Surrogate-model predictions

Task: estimate the ML-estimated r2SCAN+rVV10 result for HfGe2(010) on Bi2Ir2O7(100).
Answer: work of separation 2.98 J/m²

Task: estimate the ML-estimated r2SCAN+rVV10 result for Nb(100) on Th(110).
Answer: work of separation 3.01 J/m²

Task: estimate the ML-estimated r2SCAN+rVV10 result for P63/mmc Mg(10-10) on P42/mnm MgF2(101) (remark: this method failed a lab check: work of separation).
Answer: work of separation 0.55 J/m²

Task: estimate the ML-estimated r2SCAN+rVV10 result for LaCuOSe(102) on Sr2TiO4(001).
Answer: work of separation 0.96 J/m²